At the ML-HSE06 level, Co2Cu in P4/nmm shows a predicted band gap of 0.00 eV.